Estimates for ideal, clean interfaces

{"formula": "Ni₃B(001)/monoclinic HfO₂(101̄) interface", "xc": "ML-predicted r2SCAN+rVV10", "remark": "this method failed a lab check: work of separation", "work of separation [J m-2]": 2.06}
{"formula": "Ag(111) deposited on LaInO₃(100) (orthorhombic perovskite type)", "xc": "ML-predicted r2SCAN+rVV10", "remark": "this method failed a lab check: a work of adhesion's change between two substrates", "work of separation [J m-2]": 0.95}